Estimated by a model fitted to DFT

estimated r²SCAN+rVV10 gives trinickel boride (001)/titanium monoselenide (10-10) an ideal work of separation (W_sep) of 2.7 J/m².
estimated r²SCAN+rVV10 predicts that Pt5Se4(001)/RuGe(110) (remark: this method failed a lab check: work of separation) has an ideal work of separation (W_sep) of 1.6 J/m².
estimated r²SCAN+rVV10 gives ditungsten boride (211)/tin selenide (100) (Pnma) (remark: this method failed a lab check: work of separation) an ideal work of separation (W_sep) of 2.1 J/m².
estimated r²SCAN+rVV10 predicts that Ag2GeS3(100)/ScAlCO(01-12) has an ideal work of separation (W_sep) of 0.8 J/m².
estimated r²SCAN+rVV10 predicts that niobium phosphide (103)/copper(II) sulfide (0001) has an ideal work of separation (W_sep) of 1.5 J/m².
estimated r²SCAN+rVV10 predicts that Sb(0001) on MoSi2(110) (molybdenum disilicide structure) (remark: this method has passed no lab check, and failed one on pairs that react) has a separation work of 1.3 J/m².
estimated r²SCAN+rVV10 gives the fluorite-type barium fluoride (110)–CuZn(110) interface (remark: this method failed a lab check: a work of adhesion's change between two substrates) a separation work of 0.4 J/m².
estimated r²SCAN+rVV10 predicts that Cmcm VB(010) on P63/mmc Ti3SiC2(0001) has an ideal work of separation (W_sep) of 5.3 J/m².